# Neural-network predictions for possibly hypothetical materials (not calculations)

cubic TiW(110) [bcc (110)] covered by hexagonal neodymium(0001) by ML-r2SCAN+rVV10 (remark: this method failed a lab check) -> W_sep 2.98 J m-2
tetragonal copper gallium diselenide (110) covered by cubic NdPt₂(110) by ML-r2SCAN+rVV10 (remark: this method failed a lab check) -> W_sep 1.81 J m-2
P4/nmm ZrSiSe(001) on P63/mmc NiSb(10-10) by ML-r2SCAN+rVV10 (remark: this method failed a lab check) -> W_sep 0.35 J m-2
Pa-3 RuTe2(100) on R-3m Ba3V2O8(01-12) by ML-r2SCAN+rVV10 (remark: this method failed a lab check) -> W_sep 0.52 J m-2
cubic gallium arsenide (110) covered by rhombohedral ZnPtF₆(01-12) by ML-r2SCAN+rVV10 (remark: this method failed a lab check) -> W_sep 0.56 J m-2
orthorhombic CsS(011) covered by tetragonal barium triselenide (100) by ML-r2SCAN+rVV10 (remark: this method failed a lab check) -> W_sep 0.31 J m-2
cubic zirconia(111) covered by monoclinic gallium oxide (100) by ML-r2SCAN+rVV10 (remark: this method failed a lab check) -> W_sep 1.24 J m-2
orthorhombic neodymium scandate (101) covered by cubic platinum(100) by ML-r2SCAN+rVV10 (remark: this method failed a lab check) -> W_sep 1.85 J m-2
P-4m2 Ga2AsP(001) [zincblende (100)] on Cmm2 V2MoO8(100) by ML-r2SCAN+rVV10 (remark: this method failed a lab check) -> W_sep 1.45 J m-2
P63/mmc Zr(10-11) on Im-3m Cs(111) by ML-r2SCAN+rVV10 (remark: this method failed a lab check) -> W_sep 0.85 J m-2
Ga₅Si₃(0001) [P6₃/mcm] covered by trigonal discandium carbide (0001) by ML-r2SCAN+rVV10 (remark: this method failed a lab check) -> W_sep 2.85 J m-2
I41/amd ZrSiO4(110) on F-43m ErNiSb(110) by ML-r2SCAN+rVV10 (remark: this method failed a lab check) -> W_sep 1.37 J m-2
tetragonal SrZnF₄(001) covered by monoclinic bismuth diselenide (10-1) by ML-r2SCAN+rVV10 (remark: this method failed a lab check) -> W_sep 0.42 J m-2
rhombohedral La₂GeI₂(0001) covered by orthorhombic AlGaN₂(010) [wurtzite (10-10)] by ML-r2SCAN+rVV10 (remark: this method failed a lab check) -> W_sep 0.29 J m-2
cubic scandium trialuminide (111) covered by tetragonal diplatinum silicide (112) by ML-r2SCAN+rVV10 (remark: this method failed a lab check) -> W_sep 3.28 J m-2
cubic aluminum antimonide (110) covered by cubic rubidium calcium fluoride (100) by ML-r2SCAN+rVV10 (remark: this method failed a lab check) -> W_sep 0.59 J m-2
orthorhombic barium titanate (010) covered by monoclinic molybdenum ditelluride (001) by ML-r2SCAN+rVV10 (remark: this method failed a lab check) -> W_sep 0.32 J m-2
rhombohedral yttrium oxyfluoride (0001) covered by hexagonal vanadium aluminum carbide (0001) by ML-r2SCAN+rVV10 (remark: this method failed a lab check) -> W_sep 0.72 J m-2
hexagonal lithium arsenide (10-10) covered by cubic nickel(111) by ML-r2SCAN+rVV10 (remark: this method failed a lab check) -> W_sep 1.40 J m-2
4H SiC(11-20) on R-3c RhF3(01-12) by ML-r2SCAN+rVV10 (remark: this method failed a lab check) -> W_sep 2.97 J m-2
hexagonal silver aluminate (10-10) covered by trigonal Ag₂BaS₂(0001), lattice match 2 by ML-r2SCAN+rVV10 (remark: this method failed a lab check) -> W_sep 0.63 J m-2
cubic beryllium sulfide (111)B covered by hexagonal zirconium(0001) by ML-r2SCAN+rVV10 (remark: this method failed a lab check) -> W_sep 2.37 J m-2
P4/mmm BaNb4O6(001) on Fm-3m VN(100), fit 2 by ML-r2SCAN+rVV10 (remark: this method failed a lab check) -> W_sep 1.97 J m-2
cubic gallium antimonide (110) covered by cubic strontium titanate (110) by ML-r2SCAN+rVV10 (remark: this method failed a lab check) -> W_sep 0.72 J m-2